Approximate values from a learned model for materials that may not exist (not first-principles results):

Calculations on Sb3AsS6 [R3m, no. 160] with ML-r2SCAN+rVV10 (remark: without LO-TO splitting) yield a highest Γ-point phonon frequency of 330 cm⁻¹.
Calculations on Mg3P2O8 [P21/c, no. 14] with ML-r2SCAN+U (remark: without LO-TO splitting) yield a highest Γ-point phonon frequency of 1166 cm⁻¹.
Calculations on Ti2PoO6 [C2] with ML-HSE (remark: without LO-TO splitting) yield a highest Γ-point phonon frequency of 796 cm⁻¹.
Calculations on Na2CoC2O6 [R-3, no. 148] with ML-r2SCAN+U (remark: without LO-TO splitting) yield a highest Γ-point phonon frequency of 1442 cm⁻¹.
Calculations on Zr2Lu2O7 [C2/m, no. 12] with ML-r²SCAN (remark: without LO-TO splitting) yield a highest Γ-point phonon frequency of 844 cm⁻¹.
With ML-r²SCAN, we obtain for P2Se2O9 [Cc, no. 9] (remark: without LO-TO splitting) a highest Γ-point phonon frequency of 1177 cm⁻¹.
With ML-HSE, we obtain for Bi3TaO7 [P21] (remark: without LO-TO splitting) a highest Γ-point phonon frequency of 859 cm⁻¹.
Calculations on Cs2AgVSe4 [Fddd] with ML-r2SCAN+rVV10 (remark: without LO-TO splitting) yield a highest Γ-point phonon frequency of 358 cm⁻¹.
Calculations on Rh3Ga2Na4S10 [P1, no. 1] with ML-r²SCAN (remark: without LO-TO splitting) yield a highest Γ-point phonon frequency of 387 cm⁻¹.
Calculations on InScBa2Se5 [P63/m, no. 176] with ML-r2SCAN+rVV10 (remark: without LO-TO splitting) yield a highest Γ-point phonon frequency of 288 cm⁻¹.
With ML-r²SCAN, we obtain for Pb3GeO5 [P21] (remark: without LO-TO splitting) a highest Γ-point phonon frequency of 746 cm⁻¹.
With ML-r²SCAN, we obtain for Ba7C(BO3)6 [R-3] (remark: without LO-TO splitting) a highest Γ-point phonon frequency of 1482 cm⁻¹.
Calculations on MnLiNaTe2 [P4/nmm, no. 129] with ML-r²SCAN (remark: without LO-TO splitting) yield a highest Γ-point phonon frequency of 322 cm⁻¹.
Calculations on Sn2Gd2O7 [P21/c, no. 14] with ML-r2SCANh (remark: without LO-TO splitting) yield a highest Γ-point phonon frequency of 811 cm⁻¹.
Calculations on Lu2MgO4 [Pnma, no. 62] with ML-r²SCAN (remark: without LO-TO splitting) yield a highest Γ-point phonon frequency of 751 cm⁻¹.
With ML-r2SCAN+rVV10, we obtain for Al2CdO4 [I-4, no. 82] (remark: without LO-TO splitting) a highest Γ-point phonon frequency of 836 cm⁻¹.